Task: estimate the ML-r2SCAN meta-GGA result for Cr2NiO6 (110) (P42/mnm, No. 136).
Answer: WF 6.7 eV

Q: What does ML-r2SCAN meta-GGA give for BiIn2AlSe6 (C2/c, No. 15)?
A: The hole eff. mass is 1.5 m_0.

Q: What does ML-r²SCAN+rVV10 give for amorphous Si92Al5B3 oxynitride with 45% N (remark: a learned potential made the glass)?
A: The energy of formation ΔE_f is -2.0 eV per atom.

Task: estimate the ML-r2SCAN meta-GGA result for TlGa(PO4)F (P-1).
Answer: hole eff. mass 4 m_0

Task: estimate the ML-r²SCAN+U result for BaTi8O16 (Pm, No. 6).
Answer: hole eff. mass 14 m_0

Q: What does ML-r2SCAN meta-GGA give for Na4B5C5 (Cm, No. 8)?
A: The direction-averaged coefficient of linear thermal expansion (CLTE) at 300 K is 11 ppm/K.

Q: What does ML-r²SCAN with HSE06 band edges give for Ge-site As in Ge5Si11 (Cm, No. 8) (in the growth that favours it most) (remark: further charges may be stable)?
A: The formation energy with the Fermi level at midgap is 0.5 eV.

Q: What does ML-r2SCAN meta-GGA give for Hf14S48Se38 glass (remark: a learned potential made the glass)?
A: The ε_s is 9.

Task: estimate the ML-r2SCAN meta-GGA result for amorphous S62Ti21Y17 oxide (remark: a learned potential made the glass).
Answer: per-atom formation energy -2.5 eV per atom

Task: estimate the ML-HSE06 hybrid DFT result for Mg8Al3Ag3Te12Se4 (C2, No. 5).
Answer: electronic contribution to the dielectric constant 6.1

Q: What does ML-HSE06 hybrid DFT give for Na vacancy in NaLi3(NO3)4 (R32) (remark: further charges may be stable)?
A: The (0/-1) charge transition level above the VBM is 1.0 eV.

Q: What does ML-r²SCAN with HSE06 band edges give for a LaNi3/GaN(000-1) Schottky junction (remark: this method failed a lab check)?
A: The n-type barrier height is 1.2 eV.

Task: estimate the ML-r²SCAN+rVV10 result for hexagonal Nd(0001) on a cubic NbO(100) substrate (remark: this method failed a lab check).
Answer: interfacial work of separation 2.8 J/m²

Task: estimate the ML-r²SCAN+rVV10 result for a neutral S vacancy in Ag6Ge5Te3S8 (P-1, No. 2) (S-rich).
Answer: E_f 1.2 eV

Q: What does ML-r2SCAN meta-GGA give for CaLa9Ga3Cu7Sb8 (110) (I4/mmm, No. 139)?
A: The specific surface energy is 0.9 J/m².

Q: What does an ML model of the study of a defect (r²SCAN, against HSE06's band edges) give for Ga-site Mn in CuBe2GaTe4 (I-4, No. 82) (remark: further charges may be stable)?
A: The defect formation energy at mid-gap under the most favorable growth conditions is -0.1 eV.

Q: What does ML-r2SCAN meta-GGA give for SrZrMoO6 (11-22) (P312, No. 149) (from the bulk band edges)?
A: The ionization potential is 7.4 eV.

Q: What does ML-HSE06 on a learned potential's paths give for interstitial W diffusion in W2MoS6 (Cmcm, No. 63) (ion charge: 2, path: the easiest)?
A: The E_m is 1.0 eV.

Q: What does ML-r²SCAN+U give for CsMn2InCl6 (P21/m, No. 11)?
A: The average electron effective mass is 3 m_0.

Task: estimate the ML-r2SCAN meta-GGA result for Sr3Ca3Ti5WAu9 (P-1, No. 2).
Answer: estimated bandgap 0.0 eV

Task: estimate the ML-r2SCAN meta-GGA result for a solid solution of barium in iridium at a temperature of 600 K.
Answer: Gibbs energy of GB segregation -2.7 eV

Task: estimate the ML-HSE06+SOC result for In0.125Ga0.875Sb/Cd0.0625Mg0.9375Se on In0.75Al0.25As(001) (remark: this method failed a lab check).
Answer: valence band offset (In0.125Ga0.875Sb relative to Cd0.0625Mg0.9375Se) 2.5 eV

Q: What does ML-r²SCAN+rVV10 give for tetragonal Ba4As2O(001) on a rhombohedral CuFeO2(01-12) substrate (remark: this method failed a lab check)?
A: The interfacial work of separation is 1.0 J/m².

Task: estimate the ML-r2SCAN meta-GGA result for an amorphous SiO2/HfO2 stack with an oxide layer whose cations are 75% tantalum and 25% molybdenum (remark: a learned potential made the glass; this method failed a lab check; the HfO2 is largely crystalline).
Answer: threshold voltage shift -0.29 V